Estimates for ideal, clean interfaces

ML-estimated r2SCAN+rVV10 run on orthorhombic MgB₄(101) with an orthorhombic Nb₅B₆(010) overlayer (remark: this method failed a lab check: work of separation) finished: work of interfacial separation = 3.27 J m-2
ML-estimated r2SCAN+rVV10 run on tetragonal Ba₂SnO₄(001) with a monoclinic As₂Te₃(100) overlayer finished: work of interfacial separation = 0.25 J m-2
ML-estimated r2SCAN+rVV10 run on orthorhombic InOF(101) with a fcc Cu(110) overlayer (remark: this method failed a lab check: work of separation) finished: work of interfacial separation = 1.3 J m-2
ML-estimated r2SCAN+rVV10 run on fcc Pt(111) with a hexagonal NbB₂(112̄0) overlayer finished: work of interfacial separation = 4.87 J m-2
ML-estimated r2SCAN+rVV10 run on orthorhombic Y₃TaO₇(110) with a hexagonal Pt₂Ge(101̄0) overlayer (remark: this method failed a lab check: work of separation) finished: work of interfacial separation = 1.68 J m-2
ML-estimated r2SCAN+rVV10 run on Pnma LaInO3(100) on I-42d AgInS2(110) finished: work of interfacial separation = 1.1 J m-2
ML-estimated r2SCAN+rVV10 run on cubic CdS(100) with a cubic BaZrO₃(100) overlayer finished: work of interfacial separation = 1.11 J m-2
ML-estimated r2SCAN+rVV10 run on face-centered cubic Ni(111) with an orthorhombic Ru₄Si₃(001) overlayer finished: work of interfacial separation = 3.99 J m-2